{"formula": "interface of In0.3125Ga0.6875As0.5P0.5 with Al0.875In0.125As (substrate: GaAs(001))", "xc": "ML-HSE06 + SOC", "remark": "this method failed a lab check", "valence band lineup (In0.3125Ga0.6875As0.5P0.5 measured from In0.125Al0.875As) [eV]": 0.24}
{"formula": "interface of In0.125Al0.8125Ga0.0625As0.0625P0.9375 with In0.0625Al0.625Ga0.3125As (substrate: GaAs(001))", "xc": "ML-HSE06 + SOC", "remark": "this method failed a lab check", "valence band lineup (In0.125Al0.8125Ga0.0625As0.0625P0.9375 measured from In0.0625Al0.625Ga0.3125As) [eV]": -0.48}
{"formula": "Ge/Si0.3125Ge0.6875 on AlAs(110)", "xc": "ML-HSE06 + SOC", "remark": "this method failed a lab check", "valence band lineup (Ge measured from Si0.3125Ge0.6875) [eV]": 0.20}
{"formula": "AlAs0.5Sb0.5/ZnSe0.75Te0.25 on InP(001)", "xc": "ML-HSE06 + SOC", "remark": "this method failed a lab check", "valence band lineup (AlAs0.5Sb0.5 measured from ZnSe0.75Te0.25) [eV]": 0.56}
{"formula": "interface of InP0.0625As0.9375 with In0.125Al0.875As0.625Sb0.375 (substrate: InP(001))", "xc": "ML-HSE06 + SOC", "remark": "this method failed a lab check", "valence band lineup (InAs0.9375P0.0625 measured from In0.125Al0.875As0.625Sb0.375) [eV]": 0.13}
{"formula": "interface of CdTe with Cd0.6875Hg0.3125Te (substrate: Hg0.375Cd0.625Te(001))", "xc": "ML-HSE06 + SOC", "remark": "this method failed a lab check", "valence band lineup (CdTe measured from Hg0.3125Cd0.6875Te) [eV]": -0.18}
{"formula": "interface of Sn0.125Ge0.875 with Ge0.96875Si0.03125 (substrate: AlP(001))", "xc": "ML-HSE06 + SOC", "remark": "this method failed a lab check", "valence band lineup (Ge0.875Sn0.125 measured from Si0.03125Ge0.96875) [eV]": 0.28}
{"formula": "GaAs0.1875Sb0.8125/In0.9375Ga0.0625As on GaSb(110)", "xc": "ML-HSE06 + SOC", "remark": "this method failed a lab check", "valence band lineup (GaAs0.1875Sb0.8125 measured from In0.9375Ga0.0625As) [eV]": 0.54}
{"formula": "InAs0.875Sb0.125/In0.625Al0.0625Ga0.3125As on AlSb(001)", "xc": "ML-HSE06 + SOC", "remark": "this method failed a lab check", "valence band lineup (InAs0.875Sb0.125 measured from In0.625Al0.0625Ga0.3125As) [eV]": -0.01}
{"formula": "interface of MgTe0.625S0.375 with InP0.375As0.625 (substrate: AlSb(110))", "xc": "ML-HSE06 + SOC", "remark": "this method failed a lab check", "valence band lineup (MgS0.375Te0.625 measured from InAs0.625P0.375) [eV]": -0.88}
{"formula": "interface of In0.1875Al0.8125As0.625P0.375 with Ga0.5Al0.5As (substrate: ZnSe(001))", "xc": "ML-HSE06 + SOC", "remark": "this method failed a lab check", "valence band lineup (In0.1875Al0.8125As0.625P0.375 measured from Al0.5Ga0.5As) [eV]": -0.32}
{"formula": "CdTe/Hg0.6875Mg0.3125Te on CdTe(110)", "xc": "ML-HSE06 + SOC", "remark": "this method failed a lab check", "valence band lineup (CdTe measured from Hg0.6875Mg0.3125Te) [eV]": -0.16}
{"formula": "interface of AlP0.0625As0.9375 with AlAs (substrate: AlAs(001))", "xc": "ML-HSE06 + SOC", "remark": "this method failed a lab check", "valence band lineup (AlAs0.9375P0.0625 measured from AlAs) [eV]": -0.02}
{"formula": "interface of InP0.9375As0.0625 with AlSb0.75As0.25 (substrate: In0.77Ga0.23P(110))", "xc": "ML-HSE06 + SOC", "remark": "this method failed a lab check", "valence band lineup (InAs0.0625P0.9375 measured from AlAs0.25Sb0.75) [eV]": -0.72}
{"formula": "interface of Ga0.6875In0.3125Sb with Al0.75In0.25Sb (substrate: InP0.5625Sb0.4375(110))", "xc": "ML-HSE06 + SOC", "remark": "this method failed a lab check", "valence band lineup (In0.3125Ga0.6875Sb measured from In0.25Al0.75Sb) [eV]": 0.34}
{"formula": "Ge0.9375Sn0.0625/Si0.9375Sn0.0625 on Ge(001)", "xc": "ML-HSE06 + SOC", "remark": "this method failed a lab check", "valence band lineup (Ge0.9375Sn0.0625 measured from Si0.9375Sn0.0625) [eV]": 0.59}
{"formula": "interface of GaSb with Al0.125Ga0.875As0.125Sb0.875 (substrate: InP(001))", "xc": "ML-HSE06 + SOC", "remark": "this method failed a lab check", "valence band lineup (GaSb measured from Al0.125Ga0.875As0.125Sb0.875) [eV]": 0.16}
{"formula": "Si/Ge0.90625Sn0.09375 on Ge(110)", "xc": "ML-HSE06 + SOC", "remark": "this method failed a lab check", "valence band lineup (Si measured from Ge0.90625Sn0.09375) [eV]": -0.80}
{"formula": "interface of In0.3125Ga0.6875As0.4375P0.5625 with Zn0.4375Mg0.5625S0.9375Te0.0625 (substrate: ZnSe(001))", "xc": "ML-HSE06 + SOC", "remark": "this method failed a lab check", "valence band lineup (In0.3125Ga0.6875As0.4375P0.5625 measured from Zn0.4375Mg0.5625S0.9375Te0.0625) [eV]": 1.30}
{"formula": "ZnTe/In0.875Al0.125As on GaSb(001)", "xc": "ML-HSE06 + SOC", "remark": "this method failed a lab check", "valence band lineup (ZnTe measured from In0.875Al0.125As) [eV]": -0.05}
{"formula": "interface of Al0.875Ga0.125As0.625P0.375 with Al0.625In0.375As (substrate: InP(001))", "xc": "ML-HSE06 + SOC", "remark": "this method failed a lab check", "valence band lineup (Al0.875Ga0.125As0.625P0.375 measured from In0.375Al0.625As) [eV]": -0.08}
{"formula": "interface of Ga0.8125In0.1875As with Ga0.5625In0.4375As (substrate: Ge(110))", "xc": "ML-HSE06 + SOC", "remark": "this method failed a lab check", "valence band lineup (In0.1875Ga0.8125As measured from In0.4375Ga0.5625As) [eV]": -0.10}
{"formula": "interface of In0.4375Ga0.5625As0.75P0.25 with In0.5Al0.4375Ga0.0625P (substrate: GaAs(001))", "xc": "ML-HSE06 + SOC", "remark": "this method failed a lab check", "valence band lineup (In0.4375Ga0.5625As0.75P0.25 measured from In0.5Al0.4375Ga0.0625P) [eV]": 0.75}
{"formula": "InAs0.125P0.875/MgSe on GaAs0.125Sb0.875(110)", "xc": "ML-HSE06 + SOC", "remark": "this method failed a lab check", "valence band lineup (InAs0.125P0.875 measured from MgSe) [eV]": 1.50}